| formula | functional | remark | hole barrier from the first layer into the second [eV] |
|---|---|---|---|
| CaxPb1−xHfO3 (x = 0.5)/SrZrxHf1−xO3 (x = 0.75) heterostructure (substrate: Ba0.5Pb0.5Hf0.25Sn0.75O3(001)) | an ML model of a dielectric-dependent hybrid+SOC | this method failed a lab check | 1.37 |
| Ba0.5Pb0.5Ti0.5Ge0.5O3/LaxY1−xScO3 (x = 0.5) heterostructure (substrate: LaInO3(001)) | an ML model of a dielectric-dependent hybrid+SOC | this method failed a lab check | 0.57 |
| LaInxY1−xO3 (x = 0.5)/SrSnxTi1−xO3 (x = 0.75) heterostructure (substrate: NdScO3(001)) | an ML model of a dielectric-dependent hybrid+SOC | this method failed a lab check | 0.45 |
| BiYO3/BiScO3 heterostructure (substrate: Ba0.5Sr0.5Zr0.25Hf0.75O3(001)) | an ML model of a dielectric-dependent hybrid+SOC | this method failed a lab check | 0.27 |
| β-Al1.5In0.25Ga0.25O3/β-Al0.5In0.25Ga1.25O3 heterostructure (substrate: β-Al2O3(001)) | an ML model of a dielectric-dependent hybrid+SOC | this method failed a lab check | -0.37 |
| AgNbO3/YInO3 heterostructure (substrate: PrScO3(001)) | an ML model of a dielectric-dependent hybrid+SOC | this method failed a lab check | 0.73 |
| Ba0.5Pb0.5TiO3/PbTiO3 on CaTiO3(001) | an ML model of a dielectric-dependent hybrid+SOC | this method failed a lab check | -0.12 |
| Ca0.5Pb0.5Zr0.5Sn0.5O3/Ba0.5Ca0.5Zr0.25Hf0.75O3 heterostructure (substrate: LaAl0.25Sc0.75O3(001)) | an ML model of a dielectric-dependent hybrid+SOC | this method failed a lab check | 1.40 |
| SrZrxHf1−xO3 (x = 0.5)/Ba0.5Sr0.5Hf0.25Ti0.75O3 heterostructure (substrate: BiYO3(001)) | an ML model of a dielectric-dependent hybrid+SOC | this method failed a lab check | -0.71 |
| Ba0.5Sr0.5Hf0.5Sn0.5O3/PbZrO3 heterostructure (substrate: CaSnO3(001)) | an ML model of a dielectric-dependent hybrid+SOC | this method failed a lab check | -1.46 |
| LaLuO3/Ba0.5Sr0.5HfO3 on Ba0.5Pb0.5SnO3(001) | an ML model of a dielectric-dependent hybrid+SOC | this method failed a lab check | 0.77 |
| NaNbO3/CaSnO3 heterostructure (substrate: Ba0.5Ca0.5SnO3(001)) | an ML model of a dielectric-dependent hybrid+SOC | this method failed a lab check | 0.85 |